Approximate values from a learned model for real and hypothetical materials (not simulated directly).

When SnPtBa2(10-3) (No. 11) is calculated with ML-RPBE, the RPBE-calculated hydrogen adsorption energy ΔE_H* is -0.48 eV. We ran ML-RPBE on W6AlZr6N13(001) (No. 64) and found that its RPBE-calculated hydrogen adsorption energy ΔE_H* is -0.69 eV. We ran ML-RPBE on the (021) surface of La3Te3In (Cmcm) and found that its RPBE-calculated nitrogen adsorption energy ΔE_N* is -0.97 eV. We ran an ML model of the study of adsorption in HSE06 (starting from r²SCAN's structures) on hafnium carbonate(001) (No. 14) and found that its HSE06 adsorption energy of N is 2.82 eV. When C3SiN2(10-10) (No. 194) is calculated with ML-RPBE, the RPBE-calculated hydrogen adsorption energy ΔE_H* is 0.12 eV. We ran ML-r²SCAN on Ti4C3P(0001) (No. 166) and found that its nitrogen adsorption energy calculated with the r²SCAN functional is -1.36 eV. We ran ML-RPBE on CoTc2V2Ti(201) (No. 131) and found that its RPBE-calculated carbon adsorption energy ΔE_C* is 0.78 eV. When Rh2YP2(001) (No. 139) is calculated with ML-BEEF-vdW, on RPBE's structures, the BEEF-vdW oxygen adsorption energy E_ads is -1.58 eV. When Pd5Bi3In3Mg3(110) (No. 15) is calculated with ML-RPBE, the RPBE-calculated nitrogen adsorption energy ΔE_N* is 1.07 eV. We ran an ML model of the study of adsorption in HSE06 (starting from r²SCAN's structures) on HgPt2Ca2(201) (No. 127) and found that its HSE06 adsorption energy of H is -0.53 eV. We ran ML-RPBE on Rh3Ag3Ga2(11-20) (No. 156) and found that its RPBE-calculated hydrogen adsorption energy ΔE_H* is -0.32 eV. We ran ML-RPBE on GaZn7(110) (No. 225) and found that its RPBE-calculated oxygen adsorption energy ΔE_O* is 0.38 eV.